Machine-learning estimates, not calculations

Compound; Functional; Remark; Work of separation [J/m^2]
Cr(110) on TeO2(101) (paratellurite structure); surrogate r2SCAN+rVV10; this method failed a lab check: a work of adhesion's change between two substrates; 3.5
Ni(001)/PbWO4(101) (scheelite structure); surrogate r2SCAN+rVV10; this method failed a lab check: a work of adhesion's change between two substrates; 1
ZnSnP2(110) [I-42d] covered by CdSnP2(110) [I-42d]; surrogate r2SCAN+rVV10; -; 1.7
Ni2In3(10-10) [P-3m1] covered by IrO2(100) [P4_2/mnm]; surrogate r2SCAN+rVV10; -; 2.5
Cu3Sn(001) [Pmmn] covered by LaPd3(100) [Pm-3m]; surrogate r2SCAN+rVV10; -; 2.8
Rh(001)/YF3(111) (β-YF3 structure); surrogate r2SCAN+rVV10; this method failed a lab check: a work of adhesion's change between two substrates; 0.7
Cu2CdSiTe4(110) [I-42m] covered by Cu3TaTe4(110) [P-43m]; surrogate r2SCAN+rVV10; -; 0.6
Rh2P(100) [Fm-3m] covered by ZrB2(11-20) [P6/mmm]; surrogate r2SCAN+rVV10; -; 5.5
Co(0001) [P6_3/mmc] covered by CoSi(110) [P2_13]; surrogate r2SCAN+rVV10; -; 3.7
Zn(0001)/Ni2Si(101) (Co2Si structure); surrogate r2SCAN+rVV10; this method has passed no lab check, and failed one on pairs that react; 2.4
Ir2P(100) [Fm-3m] covered by LaPb3(100) [Pm-3m]; surrogate r2SCAN+rVV10; -; 3.2
La2O2Se(0001) [P-3m1] covered by ZrO2(101) [P4_2/nmc]; surrogate r2SCAN+rVV10; -; 1.5
AlGaN2(100) [Pmc2_1] [wurtzite (11-20)] covered by TiGa3(001) [I4/mmm]; surrogate r2SCAN+rVV10; this method failed a lab check: work of separation; 2.9
TaNi3(100) [Pmmn] covered by SrPd5(11-21) [P6/mmm]; surrogate r2SCAN+rVV10; -; 3.7
Cu2CdSiTe4(001) [I-42m] covered by SnF3(100) [Fm-3m]; surrogate r2SCAN+rVV10; -; 0.4
Ti2AlC(0001) [P6_3/mmc] covered by CuS(0001) [P6_3/mmc]; surrogate r2SCAN+rVV10; -; 5.3